Machine-learning estimates for materials that may not exist (not first-principles results)

formula, space group, functional, remark, highest zone-center phonon [cm-1]
Th3N4, No. 166, ML-r2SCAN, without LO-TO splitting, 575
AgIn3As2S2, No. 115, ML-r2SCAN, without LO-TO splitting, 290
SrPHO2, No. 123, ML-r2SCAN, without LO-TO splitting, 2262
ZnZrO3, Cm, ML-r2SCAN, without LO-TO splitting, 718
SmBi2TiNbSe9, No. 4, ML-HSEsol, without LO-TO splitting, 305
HfCu2, No. 227, ML-r2SCAN, without LO-TO splitting, 274
Cu2Hf2O5, No. 12, ML-HSE06, without LO-TO splitting, 793
BeInAlTe4, No. 82, ML-r2SCANh, without LO-TO splitting, 442
RbBiCl14, P1, ML-r2SCAN+U+rVV10, without LO-TO splitting, 420
Ba8Hf3Sn5O24, No. 221, ML-r2SCAN, without LO-TO splitting, 790
LaYHf2Sb2O12, Pm, ML-HSE06, without LO-TO splitting, 791
In3Te4Br, No. 9, ML-r2SCAN+rVV10, without LO-TO splitting, 198